Output of a DFT surrogate for possibly hypothetical materials.

Calculations on FeAl6 (001) deposited on Ca2Si (100) with ML-r2SCAN+rVV10 (remark: this method failed a lab check) yield a work of separation of 1.7 J/m².

Calculations on GeS (100) deposited on GaAs (110) with ML-r2SCAN+rVV10 (remark: this method failed a lab check) yield a work of separation of 0.3 J/m².

Calculations on MgSe2 (100) deposited on KO (010), lattice match 3 with ML-r2SCAN+rVV10 (remark: this method failed a lab check) yield a work of separation of 0.4 J/m².

Calculations on InF3 (01-12) deposited on TaN (10-10) [P-62m], lattice match 4 with ML-r2SCAN+rVV10 (remark: this method failed a lab check) yield a work of separation of 2.8 J/m².

Calculations on Zr5Te4 (100) deposited on ferroelectric orthorhombic HfO2 (100) with ML-r2SCAN+rVV10 (remark: this method failed a lab check) yield a work of separation of 0.7 J/m².

Calculations on Na2HgO2 (001) deposited on Pt (100) with ML-r2SCAN+rVV10 (remark: this method failed a lab check) yield a work of separation of 1.2 J/m².

With ML-r2SCAN+rVV10, we obtain for BaF2 (110) deposited on Fe3Si (100) (remark: this method failed a lab check) a work of separation of 0.8 J/m².

With ML-r2SCAN+rVV10, we obtain for BaMg2As2 (0001) deposited on β-W (100) (remark: this method failed a lab check) a work of separation of 2.5 J/m².